Neural-network predictions for materials that may not exist (not first-principles results):

We ran ML-DFT (r2SCAN) on a (110)-oriented Ca5Sr5Ge2P4 surface (P2_12_12_1, orthorhombic) and found that its adsorption energy of O by r2SCAN is -1.83 eV.
We ran ML-RPBE on a (0001)-oriented Ga10V2Mn4Sr surface (R32, rhombohedral) and found that its adsorption energy of O by RPBE is -0.69 eV.